Formula & Case & Method & Remark & Result \\
\hline
amorphous Hf64Ti27Sc9 oxide & - & ML-r2SCAN & a learned potential made the glass & static dielectric constant 21.5 \\
Pm-3m BaZrO3(110) on P4mm BaTiO3(210) & - & ML-r²SCAN+rVV10 with HSE06 band edges & - & valence offset (film less substrate) -0.55 eV \\
face-centered cubic platinum & dilute-limit Ca incorporation & ML-r2SCAN & - & heat of solution from its element -2.30 eV \\
amorphous SiO$_{2}$/HfO$_{2}$ gate stack with 50% Sc–50% Ga oxide dipole layer & - & ML-r2SCAN & a learned potential made the glass; this method failed a lab check; the HfO2 is largely crystalline & threshold shift -0.032 V \\